Rough figures, taken from calculations and perturbed at random.

With the approximate r2SCAN meta-GGA functional, the work per unit area to separate the interface without relaxation for crystalline Ag3Ta on amorphous Al2O3 with 4.5 O/nm² between them (remark: a learned potential made the glass) works out to about 2.91 J/m^2.
Evaluating the segregation energy E_seg from the Si0.75Ge0.25 interior for Zn substituting for Ge or Si at the Si/Si0.75Ge0.25(001) interface (0.83×10¹⁴ atoms/cm²) (remark: the alloy is an ordered stand-in) with approximate r2SCAN meta-GGA gives 0.0 eV.
Here the metastable charge-state transition level (+1/0) under the CBM for a C–Sn defect pair (C_Ga–Sn_Ga) in wurtzite GaN (P6_3mc) is given by approximate HSE06 hybrid DFT as 1.51 eV.
Density functional theory with approximate r²SCAN+rVV10 with HSE06 band edges puts the CBO (top layer relative to the bottom layer) for a PtSe2/InSe van der Waals heterostructure at -0.08 eV.
